# Values estimated by a neural network for materials that may not exist

With ML-DFT (r2SCAN), we obtain for Ga<sub>3</sub>Fe<sub>5</sub> (No. 193) an equivalent Debye temperature for the first phonon frequency moment of 358 K.
Calculations on ZnHfTi<sub>2</sub>N (No. 123) with ML-DFT (r2SCAN) yield a Re(ε) at 633 nm of 9.0.